Approximate values: calculated results with some random noise added.

Evaluating the work per unit area to separate the interface into two free surfaces for AlB2-type YSi$_{2}$(10$\bar{1}$1)/PrB$_{6}$(111) with approximate r2SCAN+rVV10 gives 1.3 J/m^2.
The approximate r²SCAN result for the energy of segregation to the interface from within Al$_{0.25}$Ga$_{0.75}$As of substitutional In on the Al or Ga site at the Al$_{0.25}$Ga$_{0.75}$As/GaAs(001) heterointerface (1.56 x 10^14 cm^-2) is 0.00 eV.
Method: approximate r2SCAN (Ansatz, unrelaxed); property: shift in the Schottky barrier for electrons; structure: P for Ge in the film (site 6, with 7 Ti, 1 Ge and 1 Si as neighbours) at a contact of amorphous Ti0.50(Si,Ge)0.50 on Si0.5Ge0.5, sample 4; value: -0.18 eV.
We consider Cu interstitial migration in monoclinic HfO$_{2}$ (P2$_{1}$/c, #14, q = +2, unpaired electrons: 1), for which the approximate r²SCAN 3D migration energy barrier E$_{m}$ is 3.38 eV.
Within approximate r²SCAN, the energy of segregation to the interface from within Si$_{0.75}$Ge$_{0.25}$ for Cl as an interstitial at the interface of Si on Si0.75Ge0.25(001) (1.66×10¹⁴ per cm²) (remark: the alloy is an ordered stand-in) comes to about -0.11 eV.
Using approximate r²SCAN, we find that the energy at the Ga site in bulk GaN relative to the main interface site for substitutional Cd on the Al or Ga site at the Al$_{0.25}$Ga$_{0.75}$N/GaN(0001) heterointerface (2.85 x 10^14 cm^-2) is 0.1 eV.
Approximate r2SCAN (VASP, relaxed, k points: 4) puts the segregation energy relative to the bulk for S substituting for Si in plane 3 (site 2, 4 Si neighbors) at the a-Ti$_{0.50}$Si$_{0.50}$/Si interface, sample 21 at -1.51 eV.
With approximate r2SCAN (VASP, unrelaxed, k points: 3), the segregation energy relative to the bulk for As for Si in plane 4 (site 1, with 4 Si as neighbours) at a contact of amorphous Ti0.50Si0.50 on Si, wide sample 5 is about -0.52 eV.
If you need the metastable (0/-) charge transition level above the VBM for C on the N site next to Li on the Al site in wurtzite AlN (remark: C_N–Li_Al can rearrange into a lower defect), approximate r²SCAN gives about 0.34 eV.
Result for the MgTe/Zn$_{0.5}$Cd$_{0.5}$Te heterojunction, strained to CdTe (001), approximate HSE06+SOC level, valence band offset (MgTe relative to Zn$_{0.5}$Cd$_{0.5}$Te): about -0.61 eV.
The approximate HSE06 number for the complex binding energy (neutral defects, positive if bound) of Sn on the Ga site next to Zn on the Ga site in α-GaN is about 3.21 eV.
Estimated highest solute-jump saddle-point energy E$_{sp}$ for Fe migration by the vacancy mechanism in Sc2O3 (Ia-3, bixbyite, on Sc's site, paired with a vacancy of Sc, charge -3, unpaired electrons: 5) (approximate r²SCAN): about 1.59 eV.
For the migration energy barrier along the [0 0 1] direction for O-vacancy-assisted migration of O-site S in polar orthorhombic HfO$_{2}$ (Pca2$_{1}$, #29, q = +2), the approximate HSE06 value is about 1.44 eV.
Approximate r²SCAN (+/0) charge transition level above the VBM for a Hf-site vacancy next to a H interstitial defect in ZrHfO$_{4}$ (Pc, #7, ordered arrangement of the alloy atoms) (remark: the host may rearrange around v_Hf–H_i(+1); the host may rearrange around v_Hf–H_i(0)): about 0.8 eV.
The approximate HSE06 (5+/3+) charge transition level above the VBM for C on the O site next to Zn on the Ga site in beta-Ga$_{2}$O$_{3}$ (C2/m, #12) (remark: the host may rearrange around C_O–Zn_Ga(+5); C_O–Zn_Ga(+5) may not be converged) is 2.06 eV.
The solute-vacancy binding energy (positive = attractive) obtained with approximate r²SCAN for Mn migration by the vacancy mechanism in Au (Fm-3m, fcc, on Au's site, paired with a vacancy of Au) is about 0.1 eV.
